Estimates, from a fitted model

Columns: ML-estimated thermal conductivity λ [W m⁻¹ K⁻¹]; ML-estimated bulk modulus B [GPa]; ML-estimated Debye temperature θ_D [K]; ML-estimated mean atomic volume [Å³ per atom]; ML-estimated formation enthalpy per atom [eV per atom]
Re2Zr3K4H30: 1.90 21.4 314 11.16 -0.25
CdSiS3: 1.46 39.4 263 21.8 -0.84
BeGeK2Te4: 0.99 19.2 164 31.4 -0.67
Zn3Ge2As4: 4.13 65 302 21.7 -0.23
SiB2CO6: 7.3 54 592 11.63 -2.39
NiCoV: 29.6 201 477 11.53 -0.15
Fe3Ga2Si3O12: 3.77 175 622 9.87 -2.43
RhKO2: 7.6 127 444 12.77 -1.32
TiCs2H6O6 (R-3, #148): 0.78 25.9 262 12.93 -1.70
Ho3AsSe7: 0.83 62 232 23.7 -1.47
Zn2.73Al0.1656In0.0144N2: 6.1 150 441 11.69 -0.24
Tl3V0.98Ta0.02Se4: 0.292 25.5 124 28.9 -0.51
NbTe2Pb: 5.8 49.5 142 27.9 -0.50
Hf2Se3O10: 2.99 36.2 249 15.61 -2.05
In0.18Ga0.82As: 9.8 70 315 23.5 -0.38
In5Dy3O12: 6.5 163 421 13.47 -2.69
Zr2PrKO6: 2.84 147 529 14.00 -3.57
CuCr0.89Sn1.11S4: 1.26 76 301 19.01 -0.64
Tl2Se3: 0.54 22.2 125 28.1 -0.23
SrH4SO6: 1.04 40.8 344 10.72 -1.75
YbEuYErSi4O14: 3.89 143 474 12.95 -3.51
YSb4PSe7S3: 0.63 28.6 186 26.3 -0.52
PtTa2S6: 14.9 54 236 19.25 -0.92
RbBr0.02Cl0.98: 2.50 16.6 167 35.9 -2.25
ScCoSb: 4.63 109 343 18.05 -0.75
SnAl2GeSe6: 0.97 30.9 206 25.9 -0.66
KEu0.5Gd0.5F4: 2.27 54 297 15.54 -3.86
NaGaSe2: 1.62 30.9 207 24.2 -1.02
In2BaGeS6: 0.82 38.2 237 24.9 -1.08
Cd0.98Be0.02Te: 3.26 42.2 160 33.0 -0.49
BaLi2RuS4: 1.72 43.0 270 21.4 -1.32
Ag5CsS3: 0.228 39.2 164 23.0 -0.39